Hf<sub>0.6</sub>Mg<sub>0.4</sub>O<sub>1.6</sub> gate dielectric on InGaAs<sub>2</sub> | ML-r2SCAN with hybrid band edges (remark: a learned potential made the glass; this method failed a lab check) | conduction band offset (Hf<sub>0.6</sub>Mg<sub>0.4</sub>O<sub>1.6</sub> minus InGaAs<sub>2</sub>) 2.94 eV
tetragonal HfO<sub>2</sub>(001) contacted by rhombohedral As(0001) | ML-r2SCAN+rVV10 with HSE06 band edges (remark: this method failed a lab check) | Schottky barrier height for electrons 1.91 eV
CdAlAsSe in Pma2, neutral Se vacancy, Se-rich | ML-r2SCAN+rVV10 | E<sub>f</sub> 3.16 eV
ordered Mg<sub>0.25</sub>Cd<sub>0.75</sub>Te<sub>0.25</sub>S<sub>0.75</sub>(110) surface in P2<sub>1</sub> | ML-r2SCAN+rVV10 | IP 6.21 eV
orthorhombic KCuO<sub>2</sub>(010) on InSe(0001) [P6<sub>3</sub>/mmc] | ML-r2SCAN+rVV10 with HSE06 band edges | valence band offset (KCuO<sub>2</sub> relative to InSe) 0.31 eV
amorphous Si<sub>0.75</sub>Sc<sub>0.25</sub>O<sub>0.997</sub>N<sub>0.585</sub> | ML-HSE (remark: a learned potential made the glass) | predicted band gap (tail states included) 4.22 eV
ordered Ba<sub>0.5</sub>Sr<sub>0.5</sub>MgF<sub>4</sub> in P2<sub>1</sub> | ML-r2SCAN+rVV10 | hole effective mass 14.6 m0
Co(0001) bonded to LaScO<sub>3</sub>(001) (orthorhombic perovskite structure) | ML-r2SCAN+rVV10 with HSE06 band edges | Schottky barrier height for electrons 2.25 eV
Ni<sub>84</sub>Si<sub>4</sub>Cu<sub>12</sub> glass | ML-r²SCAN (remark: a learned potential made the glass) | gravimetric density 8.85 g/cc
amorphous SiO<sub>2</sub>–HfO<sub>2</sub> dielectric stack incorporating a layer of Ba–Ho–O with cation fractions of 50% Ba and 50% Ho | ML-r²SCAN (remark: a learned potential made the glass; this method failed a lab check; the HfO2 is largely crystalline) | threshold voltage shift -0.921 V
ErBi on Si(001), with segregated Sr | ML-r2SCAN with HSE06 band edges (remark: this method failed a lab check; 4f levels left out) | Schottky barrier height for electrons 0.28 eV
BaMo4Se8(PSe4)2 in I-42m, Mo vacancy | ML-r2SCAN with HSE06 band edges (remark: further charges may be stable) | (−1/0) defect level above the top of the valence band 0.90 eV
ordered In<sub>0.75</sub>Ga<sub>5.25</sub>H<sub>3</sub>O<sub>2</sub> in R3 | ML-HSE | predicted E<sub>gap</sub> 1.17 eV
C35H4 in P-1 | ML-r2SCAN+rVV10 | shear modulus G 113 GPa
CrSi<sub>6</sub>As<sub>6</sub>W<sub>2</sub> in P2<sub>1</sub> | ML-r²SCAN | shear modulus G 90 GPa
cubic Ho<sub>2</sub>O<sub>3</sub>(110) covered by tetragonal Ta<sub>2</sub>Ni(110) | ML-r2SCAN+rVV10 (remark: this method failed a lab check) | work of separation 2.60 J m⁻²
monolayer GeS on Os(0001) | ML-r2SCAN+rVV10 | unrelaxed work of separation W<sub>sep</sub> 2.40 J m⁻²
Ga<sub>0.75</sub>In<sub>0.25</sub>As/ZnSe<sub>0.9375</sub>S<sub>0.0625</sub> heterostructure on a (001) GaAs substrate | ML-HSE06 + SOC (remark: this method failed a lab check) | conduction band offset (ZnS<sub>0.0625</sub>Se<sub>0.9375</sub> relative to In<sub>0.25</sub>Ga<sub>0.75</sub>As) 0.37 eV
Sr<sub>2</sub>CaPt<sub>9</sub> in R-3m | ML-PBEsol + SOC | intrinsic resistivity at 300 K 49 micro-ohm cm
YIrGaAl<sub>4</sub> in P4/mmm | ML-r²SCAN | intrinsic resistivity at 300 K 14.0 micro-ohm cm
K<sub>2</sub>Mg<sub>3</sub>Te<sub>4</sub> in Ibam | ML-r2SCANh | low-frequency dielectric constant 9.4
Zr in P6<sub>3</sub>/mmc, isolated Sn solute atom | ML-r²SCAN | heat of solution ΔH<sub>sol</sub> from the pure element -1.29 eV
BaZn<sub>2</sub>Si<sub>2</sub>O<sub>7</sub> in Pmn2<sub>1</sub>, oxygen interstitial | ML-r2SCAN with HSE06 band edges (remark: further charges may be stable) | (−1/0) defect level above the top of the valence band 2.77 eV
Ti2RhIrAs2 in Pm, Se on As's site | ML-HSE (remark: further charges may be stable) | (0/+1) defect level above the top of the valence band 1.66 eV